Estimates for ideal, clean interfaces

formula	method	remark	work of separation (WoS) [J/m2]
tetragonal Ir3Si(110) on face-centered cubic Pt(111)	estimated r2SCAN+rVV10	-	4.56
Pm-3m NdCd(100) on Fm-3m Mg2Ge(111)	estimated r2SCAN+rVV10	this method failed a lab check: work of separation	1.5
D03 LaMg3(111) on orthorhombic Fe3C(010)	estimated r2SCAN+rVV10	-	2.44
cubic LuMg(100) on palmierite-type Ba3V2O8(01-15)	estimated r2SCAN+rVV10	this method failed a lab check: work of separation	1.66
I4/mmm CsAuCl3(112) on R-3m BaTiF6(10-10)	estimated r2SCAN+rVV10	-	0.16
orthorhombic SrSn(010) on hexagonal Ru(10-11)	estimated r2SCAN+rVV10	-	2.04
rhombohedral Zr3O(0001) on cubic Co2MnSi(110)	estimated r2SCAN+rVV10	-	4.18
trigonal TiTe2(0001) on rhombohedral LaSb5O12(10-14)	estimated r2SCAN+rVV10	this method failed a lab check: work of separation	0.2